Machine-learning estimates, not calculations

Calculations on a film of Ti6O(10-10) on Ta2N(0001) with estimated r2SCAN+rVV10 yield a work of separation of 4.69 J/m². With estimated r2SCAN+rVV10, we obtain for a film of CoPt(100) on ThCl4(101) (remark: this method failed a lab check: work of separation) a work of separation of 1.08 J/m². With estimated r2SCAN+rVV10, we obtain for a film of CoAl(100) on K2SnCl6(100) (remark: this method failed a lab check: work of separation) a work of separation of 0.57 J/m². Calculations on a film of WN(10-10) on NaInS2(10-11) with estimated r2SCAN+rVV10 (remark: this method failed a lab check: work of separation) yield a work of separation of 0.34 J/m². With estimated r2SCAN+rVV10, we obtain for a film of Se(10-10) on CuInS2(101) a work of separation of 0.4 J/m². Calculations on a film of Ti3AlN(110) on SrF2(110) with estimated r2SCAN+rVV10 (remark: this method failed a lab check: work of separation) yield a work of separation of 1.65 J/m². Calculations on a film of Tb(0001) on tetragonal ZrO2(001) with estimated r2SCAN+rVV10 (remark: this method failed a lab check: work of separation) yield a work of separation of 2.2 J/m². With estimated r2SCAN+rVV10, we obtain for P4132 Mo3Al2C(100) on P6/mmm VB2(10-12) a work of separation of 4.95 J/m². Calculations on Fm-3m VN(100) on P-42m AgIn5Se8(001) with estimated r2SCAN+rVV10 (remark: this method failed a lab check: work of separation) yield a work of separation of 0.7 J/m². With estimated r2SCAN+rVV10, we obtain for a film of Hf2S(10-10) on PtTe(0001) a work of separation of 1.1 J/m². With estimated r2SCAN+rVV10, we obtain for a film of LaSF(001) on rhombohedral CuAlO2(01-12) a work of separation of 0.59 J/m². With estimated r2SCAN+rVV10, we obtain for a film of In2O3(110) on ScNbO4(110) a work of separation of 2.4 J/m². Calculations on a film of LaRh2(111) on Fe4N(111) with estimated r2SCAN+rVV10 yield a work of separation of 3.12 J/m². Calculations on CuZn(110) on In2O3(01−12) (corundum structure) with estimated r2SCAN+rVV10 (remark: this method failed a lab check: a work of adhesion's change between two substrates) yield a work of separation of 1.55 J/m². With estimated r2SCAN+rVV10, we obtain for a film of Pd(110) on HfGeTe4(010) (remark: this method failed a lab check: work of separation) a work of separation of 1.9 J/m². Calculations on a film of Ti9Se2(010) on Ru(0001) with estimated r2SCAN+rVV10 yield a work of separation of 3.55 J/m². Calculations on a film of tetragonal YSi2(001) on LiCoO2(10-14) with estimated r2SCAN+rVV10 (remark: this method failed a lab check: work of separation) yield a work of separation of 1.7 J/m². Calculations on a film of Ru(10-11) on Zr3O(0001) with estimated r2SCAN+rVV10 yield a work of separation of 5.67 J/m². Calculations on a film of ThTe(110) on Nb2O5(100) with estimated r2SCAN+rVV10 (remark: this method failed a lab check: work of separation) yield a work of separation of 1.91 J/m². Calculations on a film of hexagonal Co(10-10) on Y4C5(100) with estimated r2SCAN+rVV10 yield a work of separation of 2.34 J/m². Calculations on a film of Cs2ZrCl6(110) on c-BN(100) with estimated r2SCAN+rVV10 yield a work of separation of 0.3 J/m². Calculations on P63/mmc Tc(10-10) on P21/c Bi2O3(010) with estimated r2SCAN+rVV10 (remark: this method failed a lab check: work of separation) yield a work of separation of 1.38 J/m². Calculations on Im-3m Fe(110) on P63/mmc Ru(0001) with estimated r2SCAN+rVV10 yield a work of separation of 5.53 J/m². With estimated r2SCAN+rVV10, we obtain for a film of Ta2Se(001) on P(010) (remark: this method failed a lab check: work of separation) a work of separation of 0.36 J/m².